Properties predicted by machine learning for known or invented materials

Cu17Sc8Ca3 (No. 164) by ML-r2SCAN meta-GGA => bulk resistivity at room temperature 50 μΩ·cm
AlB12 (Fm-3m) by ML-r2SCAN meta-GGA => bulk resistivity at room temperature 18.3 μΩ·cm
Te5Sc6 (No. 65) by ML-r2SCAN meta-GGA => bulk resistivity at room temperature 102 μΩ·cm
Sn4NiDy3 (No. 174) by ML-r2SCAN meta-GGA => bulk resistivity at room temperature 41.6 μΩ·cm